Calculated results with some random noise added

crystal & space group & system & method & result \\
\hline
Al2O3 & R-3c & +3 state of interstitially diffusing Ga, corundum & approximate HSE06 & activation energy for migration (in all three dimensions) 2.83 eV \\
CaF2 & - & Pd in interstitial configuration [0], fluorite-type & approximate HSE06 & migration barrier (in all three dimensions) 0.6 eV \\